Q: What does ML-r2SCAN+rVV10 give for KScMo12S26 in P-6?
A: The predicted bandgap energy is 0.91 eV.

Task: estimate the ML-r²SCAN result for Rb3Ca2La2Nd3O11 in P1.
Answer: electronic part of the relative permittivity (εel) 3.63

Task: estimate the ML-r2SCAN+rVV10 result for RbZnSb in P-6m2.
Answer: modulus of rigidity (G) 19.7 GPa

Q: What does ML-r²SCAN give for the (10-10) facet of Al6Cr7 in P31m?
A: The workfunction is 4.29 eV.

Q: What does ML-r²SCAN give for a pair of Rh_Y and Y_Rh antisite defects in Y12ScZn3Rh4 in Fm-3m (charge: 0)?
A: The E_f (close antisite pair) is 2.76 eV.

Task: estimate the ML-RPBE result for the (101) surface of Sr8Ca3YPd8 in Pnma.
Answer: N adsorption energy (RPBE) -0.42 eV

Task: estimate the ML-r²SCAN result for Hf5In2B8 in C2/m.
Answer: electrical resistivity at 300 K 18.5 μΩ cm

Q: What does ML-r²SCAN give for ErNi9In2 in P4/mbm (remark: 4f levels left out)?
A: The predicted bandgap energy is 0.00 eV.

Task: estimate the ML-r²SCAN result for melt-quenched amorphous Zn0.48In0.34Ge0.09Hf0.09O1.35 (remark: a learned potential made the glass).
Answer: static relative permittivity 14.8

Q: What does ML-r²SCAN give for crystalline Nb3Hf on amorphous Al2O3 (remark: a learned potential made the glass)?
A: The unrelaxed work of separation is 3.33 J/m^2.

Q: What does ML-r2SCANh give for Ga4SnMoP2O16 in P2/m?
A: The electronic part of the relative permittivity (εel) is 3.67.

Task: estimate the ML-HSE06 result for S_Se in silicon diselenide (SiSe2) in Ibam (remark: further charges may be stable).
Answer: trap level Et − Ev (0/-) 2.87 eV

Q: What does ML-r²SCAN give for Cs2LiZn3P3 in P-4m2?
A: The predicted bandgap energy is 0.92 eV.

Q: What does ML-r2SCAN+rVV10 give for melt-quenched amorphous La0.57Zr0.22Si0.21O1.71 (remark: a learned potential made the glass)?
A: The energy of formation ΔEf is -3.62 eV/atom.

Task: estimate the ML-HSE06 result for Cs2SnSeS2 in C2/m.
Answer: predicted bandgap energy 3.17 eV

Task: estimate the ML-r2SCAN+rVV10 with HSE06 band edges result for Cl on S's site in WS2 in R3m (remark: further charges may be stable).
Answer: trap level Et − Ev (+/0) 1.18 eV

Task: estimate the ML-r²SCAN result for LiCa4CoSi2 in I4/mcm.
Answer: compression modulus 40.7 GPa

Task: estimate the ML-r2SCAN with HSE06 band edges result for V_Rh in NaRhO2 in R-3m (remark: further charges may be stable).
Answer: trap level Et − Ev (0/-) 1.40 eV

Q: What does ML-r2SCAN+U, with HSE06's ε∞ give for La2MgO4 in Pmc21?
A: The static k value is 30.0.

Task: estimate the ML-r²SCAN result for the (001) facet of Pt2SbS4 in I41/a.
Answer: workfunction 5.23 eV

Q: What does ML-r2SCAN+rVV10 give for a rhombohedral Ni3C (01-12)/monoclinic LaVO4 (011) stack (remark: this method failed a lab check)?
A: The work per unit area to separate the interface into two free surfaces is 1.34 J/m^2.

Task: estimate the ML-r²SCAN result for the (310) facet of Nb4Mo in I4/m.
Answer: workfunction 4.44 eV

Task: estimate the ML-r²SCAN result for Nb3B9TeS2 in P63mc.
Answer: intraband plasma frequency 2.94 eV

Task: estimate the ML-r²SCAN result for a dilute Ag solute in Cr in Im-3m.
Answer: heat of solution ΔH_sol from the pure element 1.91 eV